Estimates for ideal, clean interfaces

When I4/mmm SrGa4 (101) on top of F-43m BN (110) is calculated with surrogate r2SCAN+rVV10 (remark: this method failed a lab check: work of separation), the work per unit area to separate the interface into two free surfaces is 1 J/m^2. When Fm-3m Cu (110) on top of I4/mcm Ni2B (211) is calculated with surrogate r2SCAN+rVV10, the work per unit area to separate the interface into two free surfaces is 3.6 J/m^2. When Pm-3m LaMg (100) on top of Fd-3m LaPt2 (110) is calculated with surrogate r2SCAN+rVV10, the work per unit area to separate the interface into two free surfaces is 3 J/m^2. When I4/mcm TiSb2 (101) on top of Pmmn Cu3Al (100) is calculated with surrogate r2SCAN+rVV10, the work per unit area to separate the interface into two free surfaces is 2 J/m^2. When I-42d ZnGeP2 (110) on top of Fddd Sc2S3 (001) is calculated with surrogate r2SCAN+rVV10, the work per unit area to separate the interface into two free surfaces is 1.2 J/m^2. We ran surrogate r2SCAN+rVV10 on Fm-3m Pt (100) on top of Fm-3m InTe (111) and found that its work per unit area to separate the interface into two free surfaces is 2.9 J/m^2. We ran surrogate r2SCAN+rVV10 on I4/mcm Mo5Si3 (110) on top of Pm-3n V3Ge (110) and found that its work per unit area to separate the interface into two free surfaces is 5.7 J/m^2. We ran surrogate r2SCAN+rVV10 on Fdd2 Sr3As4 (110) on top of I4mm Pb2ZrTiO6 (110) [perovskite (100)] and found that its work per unit area to separate the interface into two free surfaces is 1 J/m^2. When I4_1/amd NbBO4 (100) on top of R-3 ScCl3 (0001) is calculated with surrogate r2SCAN+rVV10, the work per unit area to separate the interface into two free surfaces is 0.2 J/m^2. We ran surrogate r2SCAN+rVV10 on Pa-3 FeS2 (100) on top of Pbcn Rh2O3 (001) and found that its work per unit area to separate the interface into two free surfaces is 1.7 J/m^2. We ran surrogate r2SCAN+rVV10 on P42/mnm MgF2(100) on F-43m BN(110) and found that its work per unit area to separate the interface into two free surfaces is 0.7 J/m^2. When P6_3/mmc NiSb (10-10) on top of P6_3mc ZnO (11-20) is calculated with surrogate r2SCAN+rVV10 (remark: this method failed a lab check: work of separation), the work per unit area to separate the interface into two free surfaces is 0.7 J/m^2. We ran surrogate r2SCAN+rVV10 on R-3c Al2O3 (01-12) on top of Cmc2_1 Ge2ON2 (010) and found that its work per unit area to separate the interface into two free surfaces is 2.2 J/m^2. We ran surrogate r2SCAN+rVV10 on P6/mmm YCo5(0001) on F-43m CdSe(110) (remark: this method failed a lab check: work of separation) and found that its work per unit area to separate the interface into two free surfaces is 1.7 J/m^2. When Fm-3m InTe (111) on top of R3m NiS (11-20) is calculated with surrogate r2SCAN+rVV10, the work per unit area to separate the interface into two free surfaces is 1.1 J/m^2. When Fd-3m MgSc2S4 (100) on top of R-3m KLaO2 (10-14) is calculated with surrogate r2SCAN+rVV10, the work per unit area to separate the interface into two free surfaces is 1.1 J/m^2. When P6_3/mmc Ti2InN (0001) on top of I-4 ZnAl2Se4 (100) is calculated with surrogate r2SCAN+rVV10 (remark: this method failed a lab check: work of separation), the work per unit area to separate the interface into two free surfaces is 2.1 J/m^2. We ran surrogate r2SCAN+rVV10 on P4_2/mnm RuO2 (100) on top of I4/mmm MoSi2 (110) and found that its work per unit area to separate the interface into two free surfaces is 2.8 J/m^2. When P6_422 TaSi2 (10-11) on top of Fm-3m Li2Te (111) is calculated with surrogate r2SCAN+rVV10 (remark: this method failed a lab check: work of separation), the work per unit area to separate the interface into two free surfaces is 0.7 J/m^2. We ran surrogate r2SCAN+rVV10 on P6_3/mmc Nb4AlC3 (0001) on top of Pm-3m VIr3 (111) and found that its work per unit area to separate the interface into two free surfaces is 5.5 J/m^2. We ran surrogate r2SCAN+rVV10 on P6/mmm CoSn(20-21) on Fd-3m YPt2(111) and found that its work per unit area to separate the interface into two free surfaces is 3 J/m^2. We ran surrogate r2SCAN+rVV10 on Fm-3m Pd (111) on top of Fm-3m LaH2 (111) and found that its work per unit area to separate the interface into two free surfaces is 3.6 J/m^2. When P6_3/mcm Sc5Si3 (10-10) on top of P6_3/mmc WSe2 (0001) is calculated with surrogate r2SCAN+rVV10 (remark: this method failed a lab check: work of separation), the work per unit area to separate the interface into two free surfaces is 1.2 J/m^2. We ran surrogate r2SCAN+rVV10 on P-3m1 Ta2C (01-11) on top of Pm-3m KZnF3 (110) (remark: this method failed a lab check: work of separation) and found that its work per unit area to separate the interface into two free surfaces is 1.3 J/m^2.